{"formula": "Ca2Ta5Al3Fe3Ge2", "sg": "Imma", "xc": "ML-r2SCAN", "ν": 0.240}
{"formula": "tetragonal Ni6IrCr", "sg": "P4/mmm", "xc": "ML-r2SCAN", "optical reflectivity R at 550 nm [%]": 67.6}
{"formula": "tetragonal GaInN2O8", "sg": "I-4m2", "case": "300 K", "xc": "ML-r2SCAN", "phonon thermal diffusivity D_ph [mm²/s]": 1.09}
{"formula": "hexagonal Ba3BO3P", "sg": "P6_3/mmc", "case": "C at the P position (CP), at the allowed chemical potentials that minimize its formation energy", "xc": "ML-r2SCAN with HSE06 band edges", "remark": "further charges may be stable", "formation energy in the +1 charge state with the Fermi level at the valence band maximum [eV]": 2.36}
{"formula": "tetragonal BAlSb2", "sg": "P-4m2", "xc": "ML-DD-r2SCANH with spin-orbit coupling", "excess of the smallest direct bandgap over the fundamental bandgap at the DD-r2SCANH level [eV]": 0.241}
{"formula": "Ta5Ge2S14", "sg": "Im-3m", "xc": "ML-r2SCAN+rVV10", "optical reflectivity R at 650 nm [%]": 31.4}
{"formula": "double perovskite IrMgLa2O6", "xc": "ML-r2SCAN", "longitudinal sound velocity v_L [km/s]": 5.64}
{"formula": "trigonal Pb3Zn3WO14P2", "sg": "P321", "xc": "ML-r2SCAN", "cohesive energy E_c including the spin-orbit interaction [eV atom⁻¹]": 4.75}
{"formula": "amorphous As7Se57S36", "xc": "ML-r2SCAN+rVV10", "remark": "a learned potential made the glass", "mean bond length [angstrom]": 2.270}
{"formula": "Ca6Cu5PS7", "sg": "P63/mmc", "xc": "ML-r2SCAN", "atomic volume [Å3/atom]": 19.3}
{"formula": "Mg6Pt2Ir", "sg": "P-3m1", "xc": "ML-r2SCAN", "colour parameter L*": 82.8}
{"formula": "monoclinic C14H8Si2O4", "sg": "P2_1/c", "xc": "ML-r2SCAN + SOC", "conduction band spin-splitting energy [meV]": 0.0}
{"formula": "P6/mmm LaGa2(10-12) on Fm-3m CsF(110)", "xc": "ML-r2SCAN+rVV10", "interface dipole [eV]": 2.91}
{"formula": "trigonal UPbCsBr6", "sg": "P321", "xc": "ML-r2SCAN+U+rVV10", "atomic volume [Å3/atom]": 42.6}
{"formula": "Cd4BeS5", "sg": "I-4", "case": "Li on Be's site, in the growth that favours it most", "xc": "ML-r2SCAN with HSE06 band edges", "remark": "further charges may be stable", "formation energy in the 0 charge state with the Fermi level at the valence band maximum [eV]": 1.24}
{"formula": "triclinic AsO2", "sg": "P-1", "case": "300 K", "xc": "ML-r2SCAN+rVV10", "lattice thermal conductivity at a grain size of 100 nm [W/m·K]": 4.17}